These calculated values have been blurred a little, so none is exact

{"compound": "BN", "space_group": "F-43m, #216", "system": "H_i-S_N associate", "method": "approximate HSE06", "binding energy (positive if they attract) (S_N(+1) + H_i(-1) → S_N–H_i(0)) [eV]": 1.6}
{"compound": "monoclinic HfO2", "space_group": "P21/c", "system": "Al on Hf's site next to interstitial Li", "method": "approximate HSE06", "binding energy (positive if they attract) (Al_Hf(0) + Li_i(+1) → Al_Hf–Li_i(+1)) [eV]": 1.42}
{"compound": "4H-SiC", "system": "V_Si-Mg_Si associate", "method": "approximate HSE06", "remark": "Mg_Si–v_Si can rearrange into a lower defect; v_Si can rearrange into a lower defect", "binding energy (positive if they attract) (Mg_Si(+1) + v_Si(0) → Mg_Si–v_Si(+1)) [eV]": 1.7}
{"compound": "wurtzite GaN", "space_group": "P63mc", "system": "In on Ga's site next to interstitial F", "method": "approximate HSE06", "remark": "In_Ga–F_i can rearrange into a lower defect; F_i can rearrange into a lower defect", "binding energy (positive if they attract) (between neutral defects) [eV]": -0.07}
{"compound": "monoclinic ZrO2", "space_group": "P21/c, #14", "system": "Nb_Zr-Hf_Zr associate", "method": "approximate HSE06", "binding energy (positive if they attract) (Fermi level at the host's own trapped hole's level) [eV]": 0.24}
{"compound": "alpha-Al2O3", "space_group": "R-3c", "system": "Ca on Al's site next to a vacancy of Al", "method": "approximate HSE06", "remark": "Ca_Al–v_Al(+1) can rearrange into a lower defect; a lower state of Ca_Al–v_Al(+1) may be missing; Ca_Al–v_Al can rearrange into a lower defect; the host may rearrange around v_Al(+1); v_Al can rearrange into a lower defect", "binding energy (positive if they attract) (Ca_Al(0) + v_Al(+1) → Ca_Al–v_Al(+1)) [eV]": 1.92}
{"compound": "Si", "system": "Co_i-In_Si associate", "method": "approximate HSE06", "binding energy (positive if they attract) (In_Si(-1) + Co_i(+1) → In_Si–Co_i(0)) [eV]": 0.62}
{"compound": "HfZrO4", "space_group": "Pc, #7", "system": "Ga_Hf-Ga_Hf associate, compositionally ordered alloy", "method": "approximate HSE06", "remark": "the host may rearrange around Ga_Hf–Ga_Hf(0)", "binding energy (positive if they attract) (between neutral defects) [eV]": 1.55}